Estimates, from a fitted model

# ML-estimated thermal conductivity κ [W/(m K)]; ML-estimated incompressibility [GPa]
Hg3Ge2Te6 0.54, 31.9
GaSe0.45Te0.55 7.0, 33.4
ordered Zn0.2Cd0.8SiAs2 3.69, 74
BaFe2P 3.32, 71
KCsS (P4/nmm) 0.88, 18.6
BaNi2Sb4 11.9, 65
Sc6ZrSe5 10.9, 86
Cu15HgO16 3.88, 118
Ba0.8Sr0.2F2 (Fm-3m) 3.22, 60
ZrRh0.96Ru0.04Sb 9.9, 139
Ca0.75Mg0.25SiN2Yb0.02O0.03 7.1, 155
HfS5 5.1, 25.0
Rb3NaZn3W3O14 1.38, 42.5
AgSbSeO 0.64, 70
ScBePd (F-43m) 29.1, 122
Nd0.03Yb0.97VO4 4.13, 141